Surrogate-model predictions for possibly hypothetical materials:

Calculations on ScGa on AlN(000-1) with ML-r2SCAN with HSE06 band edges (remark: this method failed a lab check) yield an electron injection barrier of 2.05 eV.
With ML-r2SCAN with HSE06 band edges, we obtain for Zr2Pd on SiGe(001) (remark: this method failed a lab check) an electron injection barrier of 0.46 eV.
With ML-r2SCAN with HSE06 band edges, we obtain for the GaP(100)–ScB12 interface (remark: this method failed a lab check) an electron injection barrier of 0.89 eV.
Calculations on V2Ga5 on AlGaAs2(110) with ML-r2SCAN with HSE06 band edges (remark: this method failed a lab check) yield an electron injection barrier of 0.91 eV.
With ML-r2SCAN with HSE06 band edges, we obtain for the Ga2AsSb(001)–WN interface (remark: this method failed a lab check) an electron injection barrier of -0.01 eV.
With ML-r2SCAN with HSE06 band edges, we obtain for the β-Ga2O3(-201)–TaGe2 interface (remark: this method failed a lab check) an electron injection barrier of 0.28 eV.
With ML-r2SCAN with HSE06 band edges, we obtain for the Cd2SeTe(110)–CuZn interface (remark: this method failed a lab check) an electron injection barrier of -0.03 eV.
Calculations on TiNi2Ga on β-Ga2O3(001) with ML-r2SCAN with HSE06 band edges (remark: this method failed a lab check) yield an electron injection barrier of 0.12 eV.
Calculations on the Si(111)–WP2 interface, with Sb segregation with ML-r2SCAN with HSE06 band edges (remark: this method failed a lab check) yield an electron injection barrier of 0.36 eV.
Calculations on the CdTe(001)–Pt3In interface with ML-r2SCAN with HSE06 band edges (remark: this method failed a lab check) yield an electron injection barrier of 0.42 eV.
Calculations on the diamond(100)–LaSe interface with ML-r2SCAN with HSE06 band edges (remark: this method failed a lab check) yield an electron injection barrier of 4.26 eV.
With ML-r2SCAN with HSE06 band edges, we obtain for the GaN(000-1)–NbO interface (remark: this method failed a lab check) an electron injection barrier of 0.90 eV.
Calculations on the H-terminated diamond(111)–Sc3RuC4 interface with ML-r2SCAN with HSE06 band edges (remark: this method failed a lab check) yield an electron injection barrier of 4.55 eV.
Calculations on Zr3Cu4Si2 on 4H-SiC(000-1) with ML-r2SCAN with HSE06 band edges (remark: this method failed a lab check) yield an electron injection barrier of 0.87 eV.
Calculations on the Ge(110)–ErS interface with ML-r2SCAN with HSE06 band edges (remark: this method failed a lab check; 4f levels left out) yield an electron injection barrier of 0.77 eV.
Calculations on the Ge(100)–FeNi3 interface with ML-r2SCAN with HSE06 band edges (remark: this method failed a lab check) yield an electron injection barrier of 0.57 eV.
Calculations on the 3C-SiC(100)–Sm interface with ML-r2SCAN with HSE06 band edges (remark: this method failed a lab check; 4f levels left out) yield an electron injection barrier of 0.47 eV.
Calculations on the Si(111)–ZrVSi interface, with In segregation with ML-r2SCAN with HSE06 band edges (remark: this method failed a lab check) yield an electron injection barrier of 0.43 eV.
With ML-r2SCAN with HSE06 band edges, we obtain for the ZnO(10-10)–IrO2 interface (remark: this method failed a lab check) an electron injection barrier of 0.89 eV.
Calculations on the GaAs(100)–YGa2 interface with ML-r2SCAN with HSE06 band edges (remark: this method failed a lab check) yield an electron injection barrier of 0.40 eV.
With ML-r2SCAN with HSE06 band edges, we obtain for TiSi on 3C-SiC(001) (remark: this method failed a lab check) an electron injection barrier of 0.29 eV.
Calculations on the InAlAs2(001)–VRh interface with ML-r2SCAN with HSE06 band edges (remark: this method failed a lab check) yield an electron injection barrier of 0.59 eV.
Calculations on ErAu2 on AlP(110) with ML-r2SCAN with HSE06 band edges (remark: this method failed a lab check; 4f levels left out) yield an electron injection barrier of 0.67 eV.
With ML-r2SCAN with HSE06 band edges, we obtain for the InGaP2(001)–IrSn interface (remark: this method failed a lab check) an electron injection barrier of 0.91 eV.